# A fitted model's guesses (not calculations)

YFeO2 [C2/m] was studied in ML-DFT (r2SCAN), where its electron effective mass equals 1.05 electron masses.